* MgSeO4 [Cmcm], Cr on Mg's site: ML-r2SCAN with HSE06 band edges (remark: further charges may be stable) (1+/0) CTL above the VBM 3.79 eV
* BaTm2Sc2O7 [P42/mnm], Tm on Sc's site: ML-r2SCAN with HSE06 band edges (remark: further charges may be stable; 4f levels left out) (1+/0) CTL above the VBM 0.49 eV
* CuErS2 [Pnma], Fe replacing Cu (Fe_Cu): ML-HSE06 (remark: further charges may be stable; 4f levels left out) (1+/0) CTL above the VBM 1.35 eV
* copper tungsten sulfide [I-42m], Mg replacing Cu (Mg_Cu): ML-HSE06 (remark: further charges may be stable) (1+/0) CTL above the VBM 1.48 eV
* Ca4Sc2Si2O11 [C2], Te on O's site: ML-DD-RSH-CAM (remark: further charges may be stable) (1+/0) CTL above the VBM 2.97 eV
* scandium vanadate [I4_132], antisite vanadium on the Sc sublattice: ML-HSE06 (remark: further charges may be stable) (1+/0) CTL above the VBM 2.33 eV
* yttrium tungstate [Pbcn], Br replacing O (Br_O): ML-HSE06 (remark: further charges may be stable) (1+/0) CTL above the VBM 4.19 eV
* Cu2Se3Si [Cc], Mg replacing Cu (Mg_Cu): ML-HSE06 (remark: further charges may be stable) (1+/0) CTL above the VBM 1.36 eV
* Ca2O3Zn [P-3m1], O vacancy (V_O): ML-HSE06 (remark: further charges may be stable) (1+/0) CTL above the VBM 3.20 eV
* NASICON-type O24P6SrZr4, Ti replacing Zr (Ti_Zr): ML-HSE06 (remark: further charges may be stable) (1+/0) CTL above the VBM 0.69 eV
* silver thiogallate [I-42d], antisite Ga on the S sublattice (Ga_S): ML-r2SCAN+rVV10 with HSE06 band edges (remark: further charges may be stable) (1+/0) CTL above the VBM 1.24 eV
* Au3NbTe4 [P-43m, #215], Dy substitutional on Au: ML-HSE06 (remark: further charges may be stable; 4f levels left out) (1+/0) CTL above the VBM 0.82 eV